Surrogate-model predictions

We ran ML-predicted HSE06 on As at a site normally held by Si adjacent to the Cu_i defect in 4H-SiC [P63mc] and found that its defect-pair binding energy for As_Si(+1) + Cu_i(-1) → As_Si–Cu_i(0) is 0.69 eV. When Sn occupying one Si site immediately neighbouring the Zn_Si substitutional defect in alpha-quartz SiO2 is calculated with estimated HSE06, the binding energy (Fermi level at the valence band's top) is 0.35 eV. We ran ML-predicted HSE06 on Fe on the W sublattice and the Mo_W substitutional defect side by side in tungstenite (WS2) [P63/mmc] and found that its binding energy (positive if they attract) (Fe_W(-2) + Mo_W(0) → Fe_W–Mo_W(-2)) is -0.19 eV. We ran ML-HSE06 on a F_N substitution paired with substitutional Sr on the Ga sublattice in wurtzite GaN [P63mc] and found that its binding energy for E_F pinned at the valence band's top is 1.11 eV. When Nb substituting for Si next to S substituting for N in beta-Si3N4 [P63/m] is calculated with ML-HSE06, the association energy for Nb_Si(+1) + S_N(+1) → Nb_Si–S_N(+2) is -0.42 eV. When Si on Ga's site next to Zr on Ga's site in zinc-blende GaP [F-43m] is calculated with ML-predicted HSE06, the binding energy of the pair in charge state +2 is -0.28 eV. We ran ML-HSE06 on the Ge_C-Li_i complex in diamond (C) and found that its binding energy evaluated at mid-gap is 0.27 eV. When Si substituting for O beside Ge substituting for Zr in monoclinic ZrO2 is calculated with estimated HSE06, the fixed-charge binding energy (q = -2) is 2.03 eV. We ran surrogate HSE06 on Ge on B's site next to S on N's site in h-BN and found that its association energy for Ge_B(+1) + S_N(+1) → Ge_B–S_N(+2) is -1.3 eV. When the complex formed by vanadium in an interstitial position and Zn on the Al site in wurtzite aluminium nitride [P63mc, No. 186] is calculated with ML-hybrid DFT (HSE06), the E_bind for p-type limit, EF = Ev (energy cost of separating the pair) is 1.24 eV. When substitutional I on the O sublattice beside a C_Zn substitution in wurtzite ZnO [P63mc] is calculated with ML-HSE06, the binding energy (positive if they attract) (C_Zn(0) + I_O(+1) → C_Zn–I_O(+1)) is 1.34 eV. We ran surrogate HSE06 on a nearest-neighbor pair of substitutional Fe on the Zn sublattice and Cl substituting for S in zinc-blende ZnS and found that its charge-neutral pair binding energy is 0.96 eV. We ran ML-HSE06 on an O self-interstitial adjacent to vanadium at an interstitial site in monoclinic Ga2O3 and found that its association energy (positive if bound) for neutral defects is 3.15 eV. When beryllium on the silicon site next to an extra, interstitial silicon atom in c-Si is calculated with ML-predicted HSE06, the binding energy (positive if they attract) (Be_Si(-2) + Si_i(+2) → Be_Si–Si_i(0)) is 2.87 eV. When the Cl_O-Cl_O pair in wurtzite BeO [P63mc] is calculated with ML-estimated HSE06, the binding energy of the complex formed via Cl_O(-1) + Cl_O(+1) → Cl_O–Cl_O(0) is 1.76 eV. We ran ML-predicted HSE06 on substitutional Ba on the Cd sublattice paired with Mg substituting for Cd in zinc-blende CdTe [F-43m] and found that its neutral binding energy is 0.09 eV. When sulfur replacing an oxygen atom paired with a Sn_Hf substitution in polar orthorhombic HfO2 is calculated with ML-HSE06, the neutral binding energy is 0.65 eV. We ran ML-estimated HSE06 on La on the Hf site next to a vacancy on the Hf site in HfZrO4 [Pc] (an ordered alloy) and found that its complex binding energy with E_F at the conduction band's bottom is -0.16 eV. We ran surrogate HSE06 on a complex of Mo substituting for Sc and a K interstitial in cubic Sc2O3 [Ia-3] and found that its binding energy, neutral complex from neutral partners is 1.19 eV. When a Cd atom occupying an In site paired with N at an O site in bixbyite In2O3 [Ia-3] is calculated with ML-HSE06, the binding energy when E_F lies at the host's own trapped hole's level is 1.95 eV. We ran surrogate HSE06 on In on the W sublattice adjacent to Na substituting for W in 2H-WSe2 [P63/mmc] and found that its pair binding energy (In_W(0) + Na_W(0) → In_W–Na_W(0)) is 1.2 eV. We ran estimated HSE06 on a complex of Ti occupying one In site and a single S atom replacing O at nearest-neighbour separation in InGaZnO4 [P2/m] (an ordered alloy) and found that its association energy for S_O(0) + Ti_In(+1) → S_O–Ti_In(+1) is -0.05 eV. We ran ML-HSE06 on the first-neighbour pair formed by Co at an interstitial site and one N atom in place of a host P atom in ZB InP and found that its defect-pair binding energy for N_P(0) + Co_i(+2) → N_P–Co_i(+2) is 0.13 eV. When F substituting for O paired with P at a Si site in HfSiO4 [I41/amd] is calculated with ML-estimated HSE06, the binding energy of the complex formed via F_O(-1) + P_Si(-1) → F_O–P_Si(-2) is 1.15 eV.